Surrogate-model predictions for real and hypothetical materials

ML-r2SCAN+rVV10 run on amorphous Zr₀.₇₁Ti₀.₂Nb₀.₀₆Hf₀.₀₃Ox (remark: a learned potential made the glass) finished: Young's modulus = 135 GPa
ML-r2SCAN+rVV10 run on amorphous C₀.₈₈B₀.₁₂ (3.100 g/cm3) (remark: a learned potential made the glass) finished: Young's modulus = 680 GPa
ML-r2SCAN+rVV10 run on amorphous Si28Ga7Se65 (remark: a learned potential made the glass) finished: Young's modulus = 15.8 GPa
ML-r2SCAN+rVV10 run on amorphous BGaAlOx (B:Ga:Al = 60:22:18) (remark: a learned potential made the glass) finished: Young's modulus = 59 GPa
ML-r2SCAN+rVV10 run on amorphous In60W36Ga4 oxide (remark: a learned potential made the glass) finished: Young's modulus = 74 GPa
ML-DFT (r2SCAN) run on amorphous W69Ni31 (remark: a learned potential made the glass; the modulus is about 15% above a fully relaxed glass's) finished: Young's modulus = 206 GPa
ML-DFT (r2SCAN) run on Fe₀.₅₉Hf₀.₂₆Ba₀.₁₅ glass (remark: a learned potential made the glass; the modulus is about 15% above a fully relaxed glass's) finished: Young's modulus = 55 GPa
ML-r2SCAN+rVV10 run on amorphous tin zinc oxide (Sn₀.₉₅Zn₀.₀₅O₁.₉₅) (remark: a learned potential made the glass) finished: Young's modulus = 127 GPa
ML-r2SCAN+rVV10 run on amorphous silicon zirconium oxynitride (Si₀.₈Zr₀.₂O₁.₄₃N₀.₃₈) (remark: a learned potential made the glass) finished: Young's modulus = 98 GPa
ML-r2SCAN+rVV10 run on amorphous LaAlOx (La:Al = 57:43) (remark: a learned potential made the glass) finished: Young's modulus = 89 GPa
ML-r2SCAN+rVV10 run on amorphous Sn₀.₅₁Bi₀.₄₉Ox (remark: a learned potential made the glass) finished: Young's modulus = 75 GPa
ML-r2SCAN+rVV10 run on amorphous aluminum yttrium magnesium oxynitride (Al₀.₅₄Y₀.₂₅Mg₀.₂₁O₀.₃₆₈N₀.₆₈₄) (remark: a learned potential made the glass) finished: Young's modulus = 152 GPa